Machine-learning estimates, not calculations

* tetragonal FeNi(001)/fcc Ag(111): ML-predicted r2SCAN+rVV10 work of separation 2.75 J/m²
* Al(111) on a SrO-ended SrTiO₃(001) substrate: ML-predicted r2SCAN+rVV10 (remark: this method failed a lab check: a work of adhesion's change between two substrates) work of separation 1.13 J/m²
* Pm-3m HoTl(111) on Pm-3m TmTl(111): ML-predicted r2SCAN+rVV10 work of separation 2.41 J/m²
* orthorhombic Cr₃C₂(001)/orthorhombic Sr₂SnS₄(100): ML-predicted r2SCAN+rVV10 (remark: this method failed a lab check: work of separation) work of separation 1.88 J/m²
* Rh(001) on a corundum-type Ga₂O₃(0001) substrate: ML-predicted r2SCAN+rVV10 (remark: this method failed a lab check: a work of adhesion's change between two substrates) work of separation 1.54 J/m²
* tetragonal HfH₂(112)/rhombohedral Bi(011̄2): ML-predicted r2SCAN+rVV10 work of separation 1.62 J/m²
* Pm-3m MgPd(100) on Immm Nb3B4(001): ML-predicted r2SCAN+rVV10 work of separation 4.68 J/m²
* P-62m TaN(10-11) on Pnma PbBr2(001): ML-predicted r2SCAN+rVV10 (remark: this method failed a lab check: work of separation) work of separation 0.99 J/m²
* hcp Os(101̄1)/rhombohedral Al₂O₃(0001): ML-predicted r2SCAN+rVV10 (remark: this method failed a lab check: work of separation) work of separation 1.58 J/m²
* B20 PdGa(100)/tetragonal SnO₂(100): ML-predicted r2SCAN+rVV10 (remark: this method failed a lab check: work of separation) work of separation 1.33 J/m²
* tetragonal Bi₂OS₂(001)/monoclinic ZrSe₃(001): ML-predicted r2SCAN+rVV10 work of separation 0.32 J/m²
* cubic CoSi₂(110)/orthorhombic Pd₂B(101): ML-predicted r2SCAN+rVV10 work of separation 3.34 J/m²